# ML estimates for possibly hypothetical materials

Co₄MnTiGe₂ [P4/mmm] by ML-DFT (r2SCAN) -> predicted energy gap 0.00 eV
Be₇Pd₈Co [Pm3̄m] by ML-DFT (r2SCAN) -> predicted energy gap 0.00 eV
InTi₄CS₂ [P2₁] by ML-DFT (r2SCAN) -> E_f -1.13 eV per atom
amorphous SiO₂/HfO₂ gate stack with 50% La–50% W oxide dipole layer by ML-DFT (r2SCAN) (remark: a learned potential made the glass; this method failed a lab check; the HfO2 is largely crystalline) -> gate threshold voltage shift -0.418 V
amorphous SiO2/HfO2 with an oxide layer of 50% Ce and 50% Mo by ML-DFT (r2SCAN) (remark: a learned potential made the glass; this method failed a lab check; the HfO2 is largely crystalline) -> gate threshold voltage shift -0.477 V
Sr₃RaF₈ [Pm3̄m], V_F, defect formation energy minimized over growth conditions by ML-r2SCAN with HSE06 band edges (remark: further charges may be stable) -> formation energy ΔEf with the Fermi level at the center of the bandgap -2.06 eV
IrEuRbH₆ [F4̄3m] by ML-DFT (r2SCAN) -> conduction-band effective mass 0.72 mₑ
BaTi2Sn4Pt3Rh [Cmmm] by ML-DFT (r2SCAN) -> E_f -0.76 eV per atom
PdMg₆O₈ [Fm3̄m] by ML-hybrid DFT (HSE06) -> high-frequency relative permittivity 3.45
amorphous 78SiO₂–19.5Nb₂O₅–2.4La₂O₃ (mol%) by ML-r2SCAN+rVV10 (remark: a learned potential made the glass) -> ρ 3.04 g/cm³
amorphous As46La31Ta23 oxide by ML-DFT (r2SCAN) (remark: a learned potential made the glass) -> formation energy -2.74 eV per atom
Rh₃Ir₃Nb₄ [P1̄] by ML-DFT (r2SCAN) -> B0 270 GPa